monoclinic Cs₂PtSe₃ (space group C2/m, no. 12) was studied in ML-r²SCAN+rVV10, where its shear elastic modulus equals 9.8 GPa.

O diffusion via vacancies in cubic Lu₂Pd₂O₇ (space group Fd3̄m, no. 227) (ion charge: -2, path: the easiest) was studied in ML-HSE06 on a learned potential's paths, where its activation energy for migration equals 1.07 eV.

monoclinic BiInTeO₂ (space group P2₁/m, no. 11) was studied in ML-r²SCAN, where its bulk elastic modulus equals 56 GPa.

Within ML-r²SCAN+U, cubic MgCoCr₄O₈ (space group F4̄3m, no. 216) (at 300 K) is found to have a phonon thermal conductivity of the isotopically pure crystal of 52 W m-1 K-1.

Within ML-r²SCAN, a Pt₃Zn/CdTe(001) Schottky junction is found to have a γ_int of 0.71 J/m^2.

Within ML-r²SCAN, trigonal GeTa₂N₃ (space group P3̄m1, no. 164) is found to have a bulk resistivity at room temperature of 45.5 μΩ-cm.

triclinic LiC₃O₂N₄H₃ (space group P1̄, no. 2) was studied in ML-r²SCAN+rVV10, where its electron effective mass m* equals 6.4 m₀.

Within an ML model of the study of a defect (r²SCAN, against HSE06's band edges, with one trapped carrier's self-interaction removed), a B interstitial in trigonal SiO₂ (silica) (space group P3₂21, no. 154) (remark: further charges may be stable) is found to have a defect formation enthalpy at mid-gap E_F under the growth conditions most favourable to the defect of 4.40 eV.

the LaScO₃/BaHfₓSn₁₋ₓO₃ (x = 0.5) interface, coherently strained to (001)-oriented SrTiO₃ was studied in an ML model of a dielectric-dependent hybrid + SOC (remark: this method failed a lab check), where its E_v(LaScO₃) - E_v(BaHf₀.₅Sn₀.₅O₃) equals 0.64 eV.

Within an ML model of a learned potential, melt-quenched amorphous Si₀.₅₆Ti₀.₄₄O₂ is found to have a density of 2.82 g/cm³.

Within ML-r²SCAN, tetragonal Y₈Mg₂Zn₅Pd₂ (space group P4/mmm, no. 123) is found to have a bulk elastic modulus of 64 GPa.

Within ML-r²SCAN, orthorhombic NaAlOS (space group Pmc2₁, no. 26) is found to have an electron effective mass m* of 0.37 m₀.

Within ML-r²SCAN+rVV10 with HSE06 band edges, Ti(0001)/Li-terminated γ-LiAlO2-type LiAlO₂(101) is found to have a Schottky barrier to the conduction band of 1.41 eV.

monoclinic KCrGe₂O₆ (102) (space group P2₁/c, no. 14) (from the bulk band edges) was studied in ML-HSE, where its ionization potential equals 6.96 eV.

monoclinic K₃NaW₄O₁₄ (space group C2/m, no. 12) was studied in ML-r²SCAN, where its electron effective mass m* equals 2.46 m₀.

Within ML-r²SCAN, amorphous SiO2/HfO2 with an oxide layer of 75% Sm and 25% Nb (remark: a learned potential made the glass; this method failed a lab check; the HfO2 is largely crystalline) is found to have a gate threshold voltage shift of -0.357 V.

orthorhombic MgBeSe₂ (space group Pna2₁, no. 33) was studied in ML-r²SCAN, where its electron effective mass m* equals 0.33 m₀.

Within ML-r²SCAN, a Hf₂Si/O-terminated diamond(111) Schottky junction is found to have a γ_int of -5.77 J/m^2.

ReAlCs (space group Cmcm) was studied in ML-r²SCAN, where its ΔE_f equals 0.10 eV per atom.

a NbCr₂/CdZnTe₂(110) Schottky junction was studied in ML-r²SCAN, where its γ_int equals 1.05 J/m^2.

Within ML-r²SCAN, trigonal Rb₃YSb₂O₆ (space group P3̄m1, no. 164) is found to have an estimated band gap E_g of 3.27 eV.

Within ML-r²SCAN+rVV10, a neutral vacant Rb site in tetragonal Rb₂ZnSnS₄ (space group I4̄, no. 82) (Rb-rich) is found to have a defect formation energy of 3.94 eV.

Within ML-r²SCAN, tetragonal Sr₄P₂O (103) (space group I4/mmm, no. 139) (from the bulk band edges) is found to have an ionization potential of 1.94 eV.

Within ML-r²SCAN, rhombohedral GaCuTe₃IO₃ (space group R3̄m, no. 166) is found to have an estimated band gap E_g of 0.00 eV.

melt-quenched amorphous aluminum silicon titanium yttrium oxynitride (Si/(Al+Si+Ti+Y) = 0.42, Ti/(Al+Si+Ti+Y) = 0.09, Y/(Al+Si+Ti+Y) = 0.06, N/(N+O) = 0.2) was studied in ML-r²SCAN (remark: a learned potential made the glass), where its ΔE_f equals -2.66 eV per atom.

The (100) surface of Ba2Pd3Ga (space group Cmcm) was studied in ML-GGA-PBEsol, where its surface energy γ equals 0.66 J/m^2.

a-SiO₂/a-HfO₂ (oxide layer: 75% Ba + 25% Tl) was studied in ML-r²SCAN (remark: a learned potential made the glass; this method failed a lab check; the HfO2 is largely crystalline), where its gate threshold voltage shift equals -1.325 V.

Fm-3m CoSi2(110) on Fm-3m HfO2(110), fit 4 was studied in ML-r²SCAN+rVV10 (remark: this method failed a lab check), where its work of separation (WoS) equals 1.72 J/m^2.

Within ML-r²SCAN, orthorhombic CaZn(CN₂)₂ (space group Cmcm, no. 63) is found to have a shear elastic modulus of 21.6 GPa.

Within ML-r²SCAN, a Ti₃Fe gate on amorphous Al₂O₃, with 2 interfacial O atoms per nm² (remark: a learned potential made the glass) is found to have an unrelaxed W_ad of 3.36 J/m^2.

Within ML-HSE, monoclinic K₃Y₄AgTe₂O₆ (space group Pm, no. 6) is found to have an estimated band gap E_g of 2.30 eV.

a cubic AgCl(110)/tetragonal ZrGeO₄(001) junction was studied in ML-r²SCAN+rVV10 with HSE06 band edges, where its E_v(AgCl) - E_v(ZrGeO₄) equals 2.21 eV.